Estimates, from a fitted model

Li3TbS3 — ML-estimated thermal conductivity κ: 1.56 W/mK

Exercise 4. Use the fact that the ML-estimated electronic dielectric constant of Mg0.97Mn0.03O is 3.01.

Pbam Li3O14Ta5 displays an ML-estimated fundamental band gap of 4.3 electronvolts.

The ML-estimated bulk modulus of H6I3O3Yb at room temperature is 10.0 GPa.

Here we consider BaLi2MgO8V2, which has an ML-estimated static dielectric constant of 8.9.

In CrLa3Mo3N13Sr3 the ML-estimated E_g^dir is 1.87 electron-volts at room temperature.

Na0.49Cu0.01SiPb1.75S4 (RT): ML-estimated band gap = 1.66 eV

The ML-estimated characteristic Debye temperature of Co2P2Tb is usually quoted as 507 kelvin.